ML estimates for known or invented materials (not first-principles results)

crystal & space group & case & theory & result \\
\hline
scandium selenide (Sc$_2$Se$_3$) & Fddd & hydrogen interstitial defect & ML-r2SCAN, against HSE06's band edges & trap depth of the deepest defect level, relative to the nearest band edge 0.296 eV \\
gallium vanadium oxide (GaV$_3$O$_9$) & C2/c & - & ML-r²SCAN & splitting between the lowest and second-lowest conduction bands 0.05 eV \\